Output of a DFT surrogate (not first-principles results).

ML-r²SCAN run on amorphous Te-Se-W (32 at.% Se and 31 at.% W, balance Te) (remark: a learned potential made the glass) finished: zero-frequency dielectric constant = 16.5